# Predictions of a model fitted to DFT for possibly hypothetical materials (not simulated directly)

formula & space group & system & theory & result \\
\hline
Bi$_2$YK$_3$S$_6$ & #12 & - & ML-r2SCAN shifted to the HSE06 gap + spin-orbit coupling & predicted energy difference ΔE (absorption onset minus band gap) 0.25 eV \\
Cd2OS & Cmc21 & - & ML-r2SCAN meta-GGA & vibrational contribution to the free energy at 298 K -18 meV/atom \\
CoTi$_5$ & #123 & - & ML-r2SCAN meta-GGA & K/G 2.2 \\
KCrHfS4 & P2/m & - & ML-r2SCAN meta-GGA & cohesive energy E$_c$ 4.7 eV per atom \\
BiAu$_2$Sr & #47 & - & ML-r2SCAN meta-GGA & stiffness coefficient c$_{33}$ 83 GPa \\
AlSn$_3$ & #63 & - & ML-r2SCAN meta-GGA & imaginary part of the interband dielectric function at 3 eV 11 \\
LiFeSe$_2$O$_8$ & #2 & - & ML-GW (G0W0 from r2SCAN) & predicted band gap with SOC 4.3 eV \\
In$_3$BiTe$_6$ & #160 & at a temperature of 300 K & ML-r2SCAN meta-GGA & κ$_L$,c 0.4 W/m·K \\